Surrogate-model predictions

compound & functional & remark & work of separation [J/m²] \\
\hline
R-3m KDyS2(0001) on P-3m1 CaO2H2(0001) & ML-r2SCAN+rVV10 & - & 0.27 \\
ytterbium (100) (Fm-3m) with a tantalum diboride (10-12) (P6/mmm) overlayer & ML-r2SCAN+rVV10 & - & 2.6 \\
ditantalum boride (211) (I4/mcm) with a nickel (100) (Fm-3m) overlayer & ML-r2SCAN+rVV10 & - & 5.01 \\
BaMg2As2 (0001) (P-3m1) with a dihafnium sulfide (0001) (P6_3/mmc) overlayer & ML-r2SCAN+rVV10 & this method failed a lab check: work of separation & 1.71 \\
SrZrN2 (10-14) (R-3m) with a magnesium tungstate (110) (P2/c) overlayer & ML-r2SCAN+rVV10 & - & 1.19 \\
scandium monosulfide (100) (Fm-3m) with a Ta2GaC (0001) (P6_3/mmc) overlayer & ML-r2SCAN+rVV10 & - & 2.37 \\
zirconium monotelluride (10-11) (P-6m2) with a LaPd3 (111) (Pm-3m) overlayer & ML-r2SCAN+rVV10 & - & 2.35 \\
AgIn5Se8 (001) (P-42m) with a chromium (100) (Im-3m) overlayer & ML-r2SCAN+rVV10 & this method failed a lab check: work of separation & 1.93 \\
rubidium selenide (110) (Fm-3m) with a calcium selenide (100) (Fm-3m) overlayer & ML-r2SCAN+rVV10 & - & 0.39 \\
calcium selenide (100) (Fm-3m) with an antimony selenide (100) (Pnma) overlayer & ML-r2SCAN+rVV10 & - & 0.26 \\
iron diphosphide (001) (Pnnm) with a Ti3Ge (101) (I-4) overlayer & ML-r2SCAN+rVV10 & this method failed a lab check: work of separation & 4.42 \\
YGe (001) (Cmcm) with a nickel monoaluminide (110) (Pm-3m) overlayer & ML-r2SCAN+rVV10 & - & 2.14 \\
bismuth oxytelluride (112) (I4/mmm) with a dinickel silicide (100) (Pnma) overlayer & ML-r2SCAN+rVV10 & this method failed a lab check: work of separation & 1.79 \\
Cu6Sn5 (110) (C2/c) with a cobalt (111) (Fm-3m) overlayer & ML-r2SCAN+rVV10 & - & 2.69 \\
silver bromide (111) (Fm-3m) with a silver copper sulfide (100) (Cmcm) overlayer & ML-r2SCAN+rVV10 & - & 0.55 \\
copper indium diselenide (101) (I-42d) with a V2GaC (10-10) (P6_3/mmc) overlayer & ML-r2SCAN+rVV10 & this method failed a lab check: work of separation & 1.16 \\
lead (100) (Fm-3m) with an iron platinum (100) (P4/mmm) overlayer & ML-r2SCAN+rVV10 & - & 2.16 \\
Pm-3m PaIr3(111) on R-3m Sb2Te3(0001) & ML-r2SCAN+rVV10 & this method failed a lab check: work of separation & 1.76 \\
Cmcm YGe3(001) on R-3m Ti8C5(0001) & ML-r2SCAN+rVV10 & - & 3.44 \\
MgPd (110) (Pm-3m) with an iron (111) (Im-3m) overlayer & ML-r2SCAN+rVV10 & - & 2.5 \\
Ca3BiN (110) (Pm-3m) with a TaNi3 (001) (Pmmn) overlayer & ML-r2SCAN+rVV10 & this method failed a lab check: work of separation & 1.49 \\
dimolybdenum nitride (100) (I4_1/amd) with a cobalt (111) (Fm-3m) overlayer & ML-r2SCAN+rVV10 & - & 3.78 \\
CoAl(110) on GeO2(101) (rutile structure) & ML-r2SCAN+rVV10 & this method failed a lab check: a work of adhesion's change between two substrates & 2.29 \\
indium phosphide (110) (F-43m) with an yttrium tetraboride (001) (P4/mbm) overlayer & ML-r2SCAN+rVV10 & this method failed a lab check: work of separation & 1.88 \\
Ca3Ti2O7 (100) (Cmc2_1) with a TbMg (100) (Pm-3m) overlayer & ML-r2SCAN+rVV10 & this method failed a lab check: work of separation & 2.15 \\
uranium trioxide (100) (Pm-3m) with a magnesium silicon arsenide (101) (I-42d) overlayer & ML-r2SCAN+rVV10 & - & 1.08 \\
bismuth oxychloride (001) (P4/nmm) with a lead chlorofluoride (001) (P4/nmm) overlayer & ML-r2SCAN+rVV10 & - & 0.41 \\
gallium oxide (01-12) (R-3c) with an indium phosphate (011) (Cmcm) overlayer & ML-r2SCAN+rVV10 & - & 1.32 \\
R3m InSe(0001) on P-3m1 BaMg2Sb2(0001) & ML-r2SCAN+rVV10 & - & 0.3 \\
Cmc21 MoP2(010) on Pbcn Mo2C(010) & ML-r2SCAN+rVV10 & - & 3.21 \\
scandium aluminate (100) (Pnma) with a CuAu3 (110) (Pm-3m) overlayer & ML-r2SCAN+rVV10 & this method failed a lab check: work of separation & 1.2 \\
K2Pt (110) (Fm-3m) with a zinc metatitanate (10-14) (R-3) overlayer & ML-r2SCAN+rVV10 & - & 1.03 \\